crystal & space group & theory & Δn \\
\hline
Cd$_4$GeSe$_5$ & #79 & ML-hybrid DFT (HSE06) & 0.05 \\
ScWP$_3$O$_{12}$ & #148 & ML-hybrid DFT (HSE06) & 0.02 \\